Learned estimates of DFT results for known or invented materials (not first-principles results)

Compound & Symmetry & System & Method & Result \\
\hline
tantalum cadmium neptunium oxide TaCdNp2O8 & Cmmm & - & ML-r2SCAN+U & predicted energy gap 1.00 eV \\
TiNi3/SiGe (110) stack & - & - & ML-r2SCAN & interfacial energy σ 0.67 J/m² \\
Cs2Li2CuInSe4 & C222 & (010) surface & ML-r2SCAN & VBM depth below vacuum 1.88 eV \\
Hf10Tl3P3 & P-62m & - & ML-r2SCAN & plasma frequency ω_p 2.49 eV \\